Estimated by a model fitted to DFT

zinc-blende GaP, interstitial Co (Coᵢ) diffusion, q = 0 by ML-estimated hybrid DFT (HSE06) => migration barrier 0.38 eV
diamond-cubic C, vacancy-mediated Mn diffusion on the C sublattice, q = +1 by ML-estimated DFT (r2SCAN) => migration barrier 7.97 eV
4H-SiC, vacancy-mediated Ni diffusion on the Si sublattice, q = -2 by ML-estimated DFT (r2SCAN) => migration barrier 3.43 eV
tetragonal ZrO₂, interstitial Al (Alᵢ) diffusion, q = +3 by estimated hybrid DFT (HSE06) => migration barrier 2.19 eV